Surrogate-model predictions

estimated HSE06 predicts that the complex formed by substitutional selenium on the oxygen site and substitutional titanium on the hafnium site in baddeleyite-type hafnium oxide (remark: shallow levels aren't counted) has a (+2/+4) charge transition level above the VBM of 1.39 eV. ML-predicted HSE06 gives the complex formed by substitutional rhenium on the gallium site and substitutional silicon on the gallium site in wurtzite gallium nitride (P63mc) (remark: shallow levels aren't counted) a (+3/+4) charge transition level above the VBM of 0.2 eV. estimated HSE06 gives N on C's site next to Sn on Si's site in 4H-SiC (P63mc) (remark: shallow levels aren't counted) a (−1/+1) charge transition level above the VBM of 2.95 eV. surrogate HSE06 predicts that the complex formed by substitutional tellurium on the oxygen site and an aluminum vacancy in theta-alumina (remark: shallow levels aren't counted) has a (+1/+3) charge transition level above the VBM of 1.46 eV. surrogate HSE06 gives the complex formed by substitutional nitrogen on the oxygen site and a zirconium vacancy in ordered Hf0.5Zr0.5O2 (Pc) (ordered alloy phase) (remark: shallow levels aren't counted) a (+1/+3) charge transition level above the VBM of 1.88 eV. ML-HSE06 predicts that Cd on In's site next to Si on In's site in bixbyite In2O3 (Ia-3) (remark: shallow levels aren't counted) has a (+1/+2) charge transition level above the VBM of 0.3 eV. ML-predicted HSE06 gives the complex formed by substitutional hafnium on the aluminum site and substitutional manganese on the aluminum site in wurtzite aluminum nitride (remark: shallow levels aren't counted) a (0/+1) charge transition level above the VBM of 1.75 eV. ML-predicted HSE06 gives the complex formed by substitutional iron on the gallium site and substitutional titanium on the gallium site in monoclinic gallium oxide (remark: shallow levels aren't counted) an acceptor ionization energy (−1/0) of 4.04 eV.